Values estimated by a neural network for known or invented materials (not simulated directly)

cubic Ni3Al (space group No. 221), diffusion of interstitial nickel, path: the easiest
functional: ML-r2SCAN on a learned potential's paths
diffusion barrier: 0.2 eV

monoclinic Sr2PtTeO6 (space group No. 12), diffusion of interstitial oxygen, ion charge: -2, path: the easiest
functional: ML-r2SCAN on a learned potential's paths
diffusion barrier: 1.1 eV

monoclinic Pb(CO3)2 (space group No. 14), lead vacancy diffusion, ion charge: 2, path: the easiest
functional: ML-HSE06 on a learned potential's paths
diffusion barrier: 1.7 eV

Mg2HfO4 (space group P4122), Mg migration by the vacancy mechanism, charge: 2, path: the easiest
functional: ML-HSE06 on a learned potential's paths
diffusion barrier: 0.7 eV

cubic YO2 (space group No. 205), oxygen vacancy diffusion, path: the easiest
functional: ML-r2SCAN on a learned potential's paths
diffusion barrier: 1.0 eV

hexagonal Sn2O2 (space group No. 194), tin vacancy diffusion, ion charge: 1, path: the easiest
functional: ML-HSE06 on a learned potential's paths
diffusion barrier: 0.8 eV

triclinic C3H4KN9O3 (space group No. 2), potassium vacancy diffusion, ion charge: 2, path: the easiest
functional: ML-HSE06 on a learned potential's paths
diffusion barrier: 0.9 eV

SrPd3Ge (space group P4/nmm), Pd migration by the interstitial mechanism, path: the easiest
functional: ML-r2SCAN on a learned potential's paths
diffusion barrier: 0.4 eV